Surrogate-model predictions

Calculations on a chlorine atom occupying a carbon site paired with iodine replacing a silicon atom in 3C-SiC with ML-HSE06 yield a neutral complex dissociation energy of 1.9 eV.
With ML-predicted HSE06, we obtain for Mg on the Si sublattice with the Na interstitial as its nearest neighbour in diamond cubic Si (Fd-3m) a binding energy (positive if they attract) (Mg_Si(-2) + Na_i(+1) → Mg_Si–Na_i(-1)) of 1.12 eV.
Calculations on B at a Ga site paired with a N_i interstitial in zinc-blende GaAs (F-43m) with surrogate HSE06 yield a pair binding energy at total charge -1 of 0.72 eV.
With surrogate r2SCAN, we obtain for the P_Zn-V_Zn pair, q = -1 in ZnO (wurtzite) a migration energy of 2.24 eV.